# Values estimated by a neural network for known or invented materials

1. GaIn4As5 (C2/m): ML-r2SCAN+rVV10 atomic volume 26.2 A^3/atom
2. K3Mo2Br9 (P63/m): ML-r2SCAN+U+rVV10 atomic volume 30.9 A^3/atom